Machine-learning estimates, not calculations

Compound  Symmetry  System  Functional  Binding energy ((O_{Hf}–Y_{Hf}) (q = -2) formed from O_{Hf} (q = -1) + Y_{Hf} (q = -1), positive = bound) [eV]
monoclinic hafnium dioxide  P2₁/c  Y_{Hf}–O_{Hf} complex  ML-estimated HSE06 hybrid DFT  0.39